formula; symmetry; theory; birefringence Δn at long wavelengths
Cs2AgZn(SeCN)5; Pmn21; ML-r2SCAN shifted to the HSE06 gap; 0.16